Approximate values from a learned model for real and hypothetical materials:

With ML-r²SCAN shifted to the HSE06 gap, we obtain for Sr2BiVO6 (P-1) a limiting efficiency of a 0.5-micrometre-thick solar cell based on the direct absorption spectrum of 0 %. Calculations on BiCrO6Ru (Cmm2) with ML-r²SCAN+U shifted to the HSE06 gap yield a limiting efficiency of a 0.5-micrometre-thick solar cell based on the direct absorption spectrum of 25 %. Calculations on Cs6ScSb3 (P21/m) with ML-r²SCAN+rVV10 shifted to the HSE06 gap yield a limiting efficiency of a 0.5-micrometre-thick solar cell based on the direct absorption spectrum of 24 %. Calculations on F12SrV2 (P-4m2) with ML-r²SCAN+rVV10 shifted to the HSE06 gap yield a limiting efficiency of a 0.5-micrometre-thick solar cell based on the direct absorption spectrum of 0 %. With ML-r²SCAN shifted to the HSE06 gap, we obtain for Ca2NdO11S2Sm (Pc) a limiting efficiency of a 0.5-micrometre-thick solar cell based on the direct absorption spectrum of 0 %. Calculations on CuH2K (Fddd) with ML-r²SCAN shifted to the HSE06 gap yield a limiting efficiency of a 0.5-micrometre-thick solar cell based on the direct absorption spectrum of 11 %. With ML-r²SCAN+rVV10 shifted to the HSE06 gap, we obtain for Cs2K4Rb6Zn3As6 (R-3m) a limiting efficiency of a 0.5-micrometre-thick solar cell based on the direct absorption spectrum of 18 %. With ML-r²SCAN+rVV10 shifted to the HSE06 gap, we obtain for Ba4Ca12Ir3O40Ti9 (P422) a limiting efficiency of a 0.5-micrometre-thick solar cell based on the direct absorption spectrum of 16 %. With ML-r²SCAN+rVV10 shifted to the HSE06 gap, we obtain for ordered ZnI0.5Br1.5 (Pmm2) a limiting efficiency of a 0.5-micrometre-thick solar cell based on the direct absorption spectrum of 1 %. With ML-r²SCAN+rVV10 shifted to the HSE06 gap, we obtain for BrF2I3Y2 (P3m1) a limiting efficiency of a 0.5-micrometre-thick solar cell based on the direct absorption spectrum of 0 %. With ML-r²SCAN+rVV10 shifted to the HSE06 gap, we obtain for Zr6CuIrSe2Cl20 (Ima2) a limiting efficiency of a 0.5-micrometre-thick solar cell based on the direct absorption spectrum of 19 %. With ML-r²SCAN+U shifted to the HSE06 gap, we obtain for CoMgO6Si2 orthopyroxene a limiting efficiency of a 0.5-micrometre-thick solar cell based on the direct absorption spectrum of 0 %.